In0.8125Ga0.1875As0.875P0.125/In0.625Al0.125Ga0.25As0.0625P0.9375 interface, (001) orientation, at the in-plane lattice constant of InP | ML-HSE06 with spin–orbit coupling (remark: this method failed a lab check) | conduction band offset ΔE_c (positive if lower in the first layer): 0.58 eV
In0.375Ga0.625As0.3125Sb0.6875/InAlP (In content 87.5%) interface, (001) orientation, at the in-plane lattice constant of InAs | ML-HSE06 with spin–orbit coupling (remark: this method failed a lab check) | conduction band offset ΔE_c (positive if lower in the first layer): 0.11 eV
In0.8125Ga0.1875As0.0625P0.9375/Ge interface, (001) orientation, at the in-plane lattice constant of In0.375Ga0.625As | ML-HSE06 with spin–orbit coupling (remark: this method failed a lab check) | conduction band offset ΔE_c (positive if lower in the first layer): -0.16 eV
In0.1875Ga0.8125As0.25Sb0.75/AlGaSb (Al content 56.25%) interface, (001) orientation, at the in-plane lattice constant of GaSb | ML-HSE06 with spin–orbit coupling (remark: this method failed a lab check) | conduction band offset ΔE_c (positive if lower in the first layer): 0.76 eV
GaAsSb (Sb content 75%)/InAsP (P content 75%) interface, (001) orientation, at the in-plane lattice constant of AlAs0.4375Sb0.5625 | ML-HSE06 with spin–orbit coupling (remark: this method failed a lab check) | conduction band offset ΔE_c (positive if lower in the first layer): -0.37 eV
InAsSb (Sb content 12.5%)/InAsP (P content 75%) interface, (110) orientation, at the in-plane lattice constant of InP | ML-HSE06 with spin–orbit coupling (remark: this method failed a lab check) | conduction band offset ΔE_c (positive if lower in the first layer): 0.28 eV
SiGe (Ge content 93.75%)/SiGe (Ge content 43.75%) interface, (110) orientation, at the in-plane lattice constant of Ge | ML-HSE06 with spin–orbit coupling (remark: this method failed a lab check) | conduction band offset ΔE_c (positive if lower in the first layer): -0.17 eV
InGaAs (In content 50%)/MgSSe (Se content 81.25%) interface, (110) orientation, at the in-plane lattice constant of Ge | ML-HSE06 with spin–orbit coupling (remark: this method failed a lab check) | conduction band offset ΔE_c (positive if lower in the first layer): 0.69 eV
CdMgSe (Cd content 75%)/Hg0.5Zn0.25Mg0.25Se interface, (110) orientation, at the in-plane lattice constant of GaSb | ML-HSE06 with spin–orbit coupling (remark: this method failed a lab check) | conduction band offset ΔE_c (positive if lower in the first layer): -0.59 eV
In0.5Ga0.5P/Si on GaAs(110) | ML-HSE06 with spin–orbit coupling (remark: this method failed a lab check) | conduction band offset ΔE_c (positive if lower in the first layer): -0.55 eV
Al0.125Ga0.875As0.8125P0.1875/Al0.3125Ga0.6875As0.6875Sb0.3125 interface, (001) orientation, at the in-plane lattice constant of GaAs | ML-HSE06 with spin–orbit coupling (remark: this method failed a lab check) | conduction band offset ΔE_c (positive if lower in the first layer): 0.14 eV
InGaAs (In content 50%)/InAsP (P content 18.75%) interface, (001) orientation, at the in-plane lattice constant of In0.625Al0.375As | ML-HSE06 with spin–orbit coupling (remark: this method failed a lab check) | conduction band offset ΔE_c (positive if lower in the first layer): -0.07 eV
GaAs/Zn0.8125Cd0.1875S0.3125Se0.6875 interface, (001) orientation, at the in-plane lattice constant of InP | ML-HSE06 with spin–orbit coupling (remark: this method failed a lab check) | conduction band offset ΔE_c (positive if lower in the first layer): 0.23 eV
AlAsP (P content 37.5%)/AlGaAs (Al content 81.25%) interface, (001) orientation, at the in-plane lattice constant of GaAs | ML-HSE06 with spin–orbit coupling (remark: this method failed a lab check) | conduction band offset ΔE_c (positive if lower in the first layer): 0.28 eV
Zn0.25Mg0.75S0.4375Te0.5625/AlGaSb (Al content 68.75%) interface, (110) orientation, at the in-plane lattice constant of GaSb | ML-HSE06 with spin–orbit coupling (remark: this method failed a lab check) | conduction band offset ΔE_c (positive if lower in the first layer): 0.29 eV
AlAs/InAlP (In content 81.25%) interface, (001) orientation, at the in-plane lattice constant of In0.25Ga0.75As | ML-HSE06 with spin–orbit coupling (remark: this method failed a lab check) | conduction band offset ΔE_c (positive if lower in the first layer): -0.06 eV
AlAsSb (Sb content 68.75%)/Hg0.4375Mg0.5625S0.1875Se0.8125 interface, (001) orientation, at the in-plane lattice constant of InP | ML-HSE06 with spin–orbit coupling (remark: this method failed a lab check) | conduction band offset ΔE_c (positive if lower in the first layer): -0.97 eV
In0.5625Ga0.4375As0.5625P0.4375/In0.9375Ga0.0625As0.1875P0.8125 on InP(001) | ML-HSE06 with spin–orbit coupling (remark: this method failed a lab check) | conduction band offset ΔE_c (positive if lower in the first layer): 0.03 eV
Si0.65625Ge0.21875Sn0.125/AlGaAs (Al content 87.5%) interface, (001) orientation, at the in-plane lattice constant of GaAs | ML-HSE06 with spin–orbit coupling (remark: this method failed a lab check) | conduction band offset ΔE_c (positive if lower in the first layer): 0.27 eV
Cd0.125Zn0.875O/Al0.25Ga0.75N on ZnO(0001) | ML-HSE06 with spin–orbit coupling (remark: this method failed a lab check) | conduction band offset ΔE_c (positive if lower in the first layer): 0.90 eV
In0.1875Al0.8125As0.5625Sb0.4375/AlAsSb (Sb content 62.5%) interface, (001) orientation, at the in-plane lattice constant of AlSb | ML-HSE06 with spin–orbit coupling (remark: this method failed a lab check) | conduction band offset ΔE_c (positive if lower in the first layer): 0.02 eV
Si0.25Ge0.75/GaAs on Ge(001) | ML-HSE06 with spin–orbit coupling (remark: this method failed a lab check) | conduction band offset ΔE_c (positive if lower in the first layer): 0.02 eV
InGaSb (In content 6.25%)/InAs interface, (001) orientation, at the in-plane lattice constant of InP | ML-HSE06 with spin–orbit coupling (remark: this method failed a lab check) | conduction band offset ΔE_c (positive if lower in the first layer): -0.98 eV
Al0.125Ga0.875As0.9375P0.0625/AlGaAs (Al content 68.75%) interface, (110) orientation, at the in-plane lattice constant of InP | ML-HSE06 with spin–orbit coupling (remark: this method failed a lab check) | conduction band offset ΔE_c (positive if lower in the first layer): 0.54 eV